CaSr2Sb2 (P-3m1); ML-r2SCAN+rVV10 shifted to the HSE06 gap; refractive index at 589 nm (across c) 3.6
H2KNaS2 (I4/m); ML-r2SCAN shifted to the HSE06 gap; refractive index at 589 nm (across c) 1.8
CrF6LiTl2 (R-3m); ML-r2SCAN shifted to the HSE06 gap; refractive index at 589 nm (across c) 1.8
GdMnOP (P4/nmm); ML-r2SCAN shifted to the HSE06 gap; refractive index at 589 nm (across c) 3.6
Ba3F2In2O5 (I4/mmm); ML-r2SCAN shifted to the HSE06 gap; refractive index at 589 nm (across c) 1.9
GeHgO4Tl2 (I4_1md); ML-r2SCAN+rVV10 shifted to the HSE06 gap; refractive index at 589 nm (across c) 2.4
Sr2Bi2Se2S3 (P-3m1); ML-r2SCAN+rVV10 shifted to the HSE06 gap; refractive index at 589 nm (across c) 3.5
Ag3As2K3 (R-3m); ML-r2SCAN+rVV10 shifted to the HSE06 gap; refractive index at 589 nm (across c) 3.7
Cr2Mn2NiO11 (P6_3/mmc); ML-r2SCAN+U shifted to the HSE06 gap; refractive index at 589 nm (across c) 2.6
Fe2ScIrO6 (P-3m1); ML-r2SCAN shifted to the HSE06 gap + spin-orbit coupling; refractive index at 589 nm (across c) 2.9
Cs3K2Pu5O18 (P4/mmm); ML-r2SCAN shifted to the HSE06 gap; refractive index at 589 nm (across c) 2.8
Cl2HK3 (I4/mmm); ML-r2SCAN+rVV10 shifted to the HSE06 gap; refractive index at 589 nm (across c) 1.6
AlCrGa2O6 (R3); ML-r2SCAN+U shifted to the HSE06 gap; refractive index at 589 nm (across c) 2.0
CaClF (P4/nmm); ML-r2SCAN shifted to the HSE06 gap; refractive index at 589 nm (across c) 1.7
FeO6RuTi (P-31c); ML-r2SCAN+U shifted to the HSE06 gap; refractive index at 589 nm (across c) 3.3
ZnY2ZrN4 (I-42m); ML-r2SCAN shifted to the HSE06 gap; refractive index at 589 nm (across c) 2.7